{"compound": "AsSi3", "space_group": "Pm, monoclinic", "method": "ML-r2SCAN+rVV10", "mean electron effective mass [electron masses]": 0.3}
{"compound": "MgP2O6", "space_group": "C2/c, monoclinic", "method": "ML-r²SCAN", "mean electron effective mass [electron masses]": 0.5}
{"compound": "Rb2AgInCl6", "space_group": "Fm-3m, cubic", "method": "ML-r2SCAN+rVV10", "mean electron effective mass [electron masses]": 0.3}
{"compound": "Ca2GaTaO6", "space_group": "I4/m, tetragonal", "method": "ML-HSE06 with spin-orbit coupling where it matters, over all directions", "mean electron effective mass [electron masses]": 1.5}
{"compound": "Sr9Bi2Te6", "space_group": "P21/c", "method": "ML-r2SCAN+rVV10", "mean electron effective mass [electron masses]": 0.4}
{"compound": "CuNi2SbO6", "space_group": "R3, rhombohedral", "method": "ML-r2SCAN+U", "mean electron effective mass [electron masses]": 8}
{"compound": "K3VSe4", "space_group": "P212121", "method": "ML-r²SCAN", "mean electron effective mass [electron masses]": 3}
{"compound": "CuP12Ge4H8Br2", "space_group": "P-1, triclinic", "method": "ML-r2SCAN+rVV10", "mean electron effective mass [electron masses]": 2.6}
{"compound": "GaBrCl", "space_group": "C2/m, monoclinic", "method": "ML-r2SCAN+rVV10", "mean electron effective mass [electron masses]": 0.7}
{"compound": "Sr3BaS4", "space_group": "Pm-3m, cubic", "method": "ML-r2SCAN+rVV10", "mean electron effective mass [electron masses]": 0.4}
{"compound": "Ba3Sb2P", "space_group": "P-62m", "method": "ML-r2SCAN+rVV10", "mean electron effective mass [electron masses]": 0.26}
{"compound": "CsMo2Br7", "space_group": "I41/amd", "method": "ML-r2SCAN+U+rVV10", "mean electron effective mass [electron masses]": 3}